ML-r2SCAN gives Ga5ReSnPt6S [P21/m] a shear-wave speed c_s of 2.0 km s⁻¹. ML-r2SCAN gives Ag6SnF8 (silver tin fluoride) [R-3, No. 148] a shear-wave speed c_s of 1.13 km s⁻¹. ML-r2SCAN gives intermetallic K4Mn2Zn3 [I-42m, No. 121] a shear-wave speed c_s of 1.6 km s⁻¹. ML-r2SCAN predicts that Sr4C13N8 [P21/c] has a shear-wave speed c_s of 2.6 km s⁻¹. ML-r2SCAN gives intermetallic YAuFe4 [Cmcm, No. 63] a shear-wave speed c_s of 2.3 km s⁻¹. ML-r2SCAN predicts that intermetallic ZrW7 [P4/mmm, No. 123] has a shear-wave speed c_s of 2.7 km s⁻¹. ML-r2SCAN predicts that La4Zn2In3SiAgAu5 [Cm, No. 8] has a shear-wave speed c_s of 1.7 km s⁻¹. ML-r²SCAN+rVV10 gives Sc3S (scandium sulfide) [R-3m, No. 166] a shear-wave speed c_s of 3.5 km s⁻¹. ML-r2SCAN predicts that intermetallic Hf3Mg3Zn2Ag [P-62m, No. 189] has a shear-wave speed c_s of 2.5 km s⁻¹. ML-r2SCAN gives YZr2Ga8CuPd [Immm, No. 71] a shear-wave speed c_s of 2.8 km s⁻¹. ML-r2SCAN predicts that Pd3CoSi3 (palladium cobalt silicide) [C2/m, No. 12] has a shear-wave speed c_s of 2.9 km s⁻¹. ML-r²SCAN+U predicts that SrNbF7 (strontium niobium fluoride) [P2_1/c, No. 14] has a shear-wave speed c_s of 2.5 km s⁻¹. ML-r2SCAN gives intermetallic La6HfIn2 [I4/mmm, No. 139] a shear-wave speed c_s of 1.7 km s⁻¹. ML-r2SCAN gives intermetallic HfRh [Pm-3m, No. 221] a shear-wave speed c_s of 1.3 km s⁻¹. ML-r2SCAN gives intermetallic Mg4Rh2Bi5 [P2/m, No. 10] a shear-wave speed c_s of 1.13 km s⁻¹. ML-r2SCAN predicts that intermetallic YAgCu2 [R-3m, No. 166] has a shear-wave speed c_s of 1.9 km s⁻¹.